## H10 N4 O5 Si8 in P1̄, no. 2
ML-r²SCAN+rVV10 results
me*: 1.20 m₀

## K6 Mo1 P4 in P6₃mc, no. 186, potassium self-interstitial
ML-HSE06 results
remark: further charges may be stable
(0/-) level relative to the valence band maximum: 1.62 eV

## Br2 Cd1 F8 N4 O6(001) surface in C2/c, no. 15, from the bulk band edges
ML-HSE06 results
ionization energy: 8.66 eV

## Ba1 P3 in C2/m, no. 12, carbon-for-phosphorus substitution
ML-r²SCAN+rVV10 with HSE06 band edges results
remark: further charges may be stable
(0/-) level relative to the valence band maximum: 0.79 eV

## Rb4CdSbP in R3m
ML-r²SCAN+rVV10 results
me*: 0.272 m₀

## Al(111) coating on Si-terminated La₂SiO₅(010) (X1 oxyorthosilicate type)
ML-r²SCAN+rVV10 results
remark: this method failed a lab check
W_sep: 0.85 J/m²

## PbTiTe2 in P-3m1
ML-r2SCAN results
estimated Eg: 0.00 eV

## P2 Rb4 Zn1(102) surface in P4₂/mcm, no. 132, from the bulk band edges
ML-HSE06 results
ionization energy: 2.35 eV

## CsLi2As in I41/amd
ML-r2SCAN results
average lattice thermal conductivity κL at 300 K without isotope scattering (Boltzmann transport equation, r2SCAN): 1.69 W/(m·K)

## InGaAs (In content 25%)–InAlP (In content 56.25%) heterointerface on a (001) InP substrate
ML-HSE06+SOC results
remark: this method failed a lab check
band offset VBM(In₀.₂₅Ga₀.₇₅As) − VBM(In₀.₅₆₂₅Al₀.₄₃₇₅P): 0.61 eV

## crystalline ReW/a-Al₂O₃ stack
ML-r2SCAN results
remark: a learned potential made the glass; this method failed a lab check
effective work function: 4.56 eV

## wolframite-type GaNbO₄, strontium-for-oxygen substitution
ML-HSE06 results
remark: further charges may be stable
(0/-) level relative to the valence band maximum: 3.73 eV

## AlGaN₂(101̄0) covered by Ru₂P
ML-r²SCAN with HSE06 band edges results
remark: this method failed a lab check
Ec − EF at the interface: 1.81 eV

## Ag1 I1 S2 in Ibam, no. 72
ML-HSEsol results
remark: without LO-TO splitting
highest phonon wavenumber at q = 0 (without LO–TO splitting): 414 cm-1

## Co1 Cu1 Hf1 Sc1 in P6̄m2, no. 187
ML-r2SCAN results
B0: 114 GPa

## Ag1 As1 Ga2 S2 in P4̄m2, no. 115
ML-HSE06 results
estimated Eg: 1.30 eV

## largely disordered Mo₃Pb/a-HfO₂ stack, with 4.5 O/nm² at the interface
ML-r2SCAN results
remark: a learned potential made the glass; this method failed a lab check
effective work function: 4.47 eV

## La4 Pd1(112) surface in I4/mmm, no. 139
ML-r2SCAN results
work function Φ: 2.89 eV

## Co1 Ru2(0001) surface in R3̄m, no. 166
ML-r²SCAN+rVV10 results
surface energy: 2.62 J/m²

## Au5 Zn4 in P6₃/mcm, no. 193
ML-r2SCAN results
plasma frequency: 6.73 eV

## InAs/In0.4375Al0.4375Ga0.125As on GaAs(001)
ML-HSE06+SOC results
remark: this method failed a lab check
band offset VBM(InAs) − VBM(In₀.₄₃₇₅Al₀.₄₃₇₅Ga₀.₁₂₅As): 0.42 eV

## In0.25Al0.25Ga0.5Sb/In0.0625Al0.1875Ga0.75Sb on In0.25Al0.75Sb(001)
ML-HSE06+SOC results
remark: this method failed a lab check
band offset CBM(In₀.₀₆₂₅Al₀.₁₈₇₅Ga₀.₇₅Sb) − CBM(In₀.₂₅Al₀.₂₅Ga₀.₅Sb): -0.08 eV

## Hf3 In1 Pd4(104) surface in P4/mmm, no. 123
ML-r2SCAN results
work function Φ: 4.18 eV

## Ag(100) on top of TlBiS₂(101̄4)
ML-r²SCAN+rVV10 with HSE06 band edges results
remark: this method failed a lab check
Ec − EF at the interface: -0.39 eV

## Ti3Al4C6 in R-3m
ML-r2SCAN results
orientation-averaged linear expansion coefficient α(300 K): 6.9 ppm/°C

## Ca2 Pd3 Zn1(213̄1) surface in R3̄m, no. 166
ML-r2SCAN results
work function Φ: 3.13 eV

## pyrochlore Gd₂Ge₂O₇, temperature: 300
ML-r2SCAN results
average lattice thermal conductivity κL at 300 K without isotope scattering (Boltzmann transport equation, r2SCAN): 6.4 W/(m·K)

## P1 Ti1 in F4̄3m, no. 216
ML-r2SCAN results
estimated Eg: 0.00 eV

## Sr₀.₅Pb₀.₅TiO₃–BiScO₃ heterointerface on a (001) PbTiO₃ substrate
an ML model of a dielectric-dependent hybrid+SOC results
remark: this method failed a lab check
band offset CBM(BiScO₃) − CBM(Sr₀.₅Pb₀.₅TiO₃): 0.90 eV

## Sr3Si4Hg2AsP7 in P-1, (001) surface
ML-r2SCAN results
E_ads(O) from r2SCAN: -0.14 eV

## Nb3 Se1 in Pm3̄n, no. 223, Nb and Se on each other's sites, charge: 0
ML-r2SCAN results
E_f (close antisite pair): 2.12 eV

## Nd1 Sc2 Te3 in P3̄m1, no. 164
ML-PBEsol results
B0: 70 GPa